Approximate values from a learned model (not simulated directly):

PdTa3Mo8 (P3m1) was studied in ML-r2SCAN, where its interband ε2 (0.5 eV) equals 104.
TiMo3N4 (Pm-3m) was studied in ML-r2SCAN, where its interband ε2 (0.5 eV) equals 111.
Ti4NiSbN2 (P-6m2) was studied in ML-r2SCAN, where its interband ε2 (0.5 eV) equals 72.
ordered Pt3Al0.75Ga0.25 (P4/mmm) was studied in ML-r2SCAN, where its interband ε2 (0.5 eV) equals 25.4.
Within ML-r2SCAN, Li6TlFe6Pt3Pb3 (I4/m) is found to have an interband ε2 (0.5 eV) of 68.
Within ML-r2SCAN, Sc3Fe2Ir2 (C2/m) is found to have an interband ε2 (0.5 eV) of 56.
Within ML-r2SCAN, Ba6Sn5Ga (Immm) is found to have an interband ε2 (0.5 eV) of 23.0.
Within ML-r2SCAN, Y2Ta6B (R-3m) is found to have an interband ε2 (0.5 eV) of 92.
Ti2MoGe (P4/mmm) was studied in ML-r2SCAN, where its interband ε2 (0.5 eV) equals 37.4.
CoNiSc2 (R3m) was studied in ML-r2SCAN, where its interband ε2 (0.5 eV) equals 42.1.
Ba2Pd6ZnSi (C2/m) was studied in ML-r2SCAN, where its interband ε2 (0.5 eV) equals 34.1.
Within ML-r2SCAN, ScCoPtGa (F-43m) is found to have an interband ε2 (0.5 eV) of 29.0.
Ag4In4Ge (I4/mmm) was studied in ML-r2SCAN, where its interband ε2 (0.5 eV) equals 127.
BaRhInSn (R3m) was studied in ML-r2SCAN, where its interband ε2 (0.5 eV) equals 32.7.
Within ML-r2SCAN, CaPt3In2 (P6/mmm) is found to have an interband ε2 (0.5 eV) of 35.0.
BaLa2Ru (R-3m) was studied in ML-r2SCAN, where its interband ε2 (0.5 eV) equals 51.
AgCu2Sn4 (R-3m) was studied in ML-r2SCAN, where its interband ε2 (0.5 eV) equals 92.
Within ML-r2SCAN, Mn6Ag10Mo9 (Cc) is found to have an interband ε2 (0.5 eV) of 83.
Within ML-r2SCAN, Sc2SnPt4Ga (P4/mmm) is found to have an interband ε2 (0.5 eV) of 47.
Hf3Nb5Ni5Ge2P7 (P-4m2) was studied in ML-r2SCAN, where its interband ε2 (0.5 eV) equals 64.
CaIrYbBa (Cmc21) was studied in ML-r2SCAN, where its interband ε2 (0.5 eV) equals 51.
Within ML-r2SCAN, Zr5Ru6Ga (Immm) is found to have an interband ε2 (0.5 eV) of 24.5.
Within ML-r2SCAN, LaCaAu2Co4 (Amm2) is found to have an interband ε2 (0.5 eV) of 46.
TiMn6Pt6 (P6/mmm) was studied in ML-r2SCAN, where its interband ε2 (0.5 eV) equals 54.